ML estimates for known or invented materials (not simulated directly).

| crystal | space group | functional | remark | result |
|---|---|---|---|---|
| In$_{0.5}$Al$_{0.5}$As$_{0.3125}$P$_{0.6875}$/ZnMgS (Zn content 6.25%) heterojunction (substrate: MgS(110)) | - | ML-HSE06 + spin-orbit coupling | this method failed a lab check | barrier height for electrons going from the first layer to the second layer 0.31 eV |
| rhombohedral ordered Bi$_{2}$Te$_{1.5}$Se$_{1.5}$ | R3m | ML-r²SCAN+rVV10 | - | average electron effective mass 0.210 m_0 |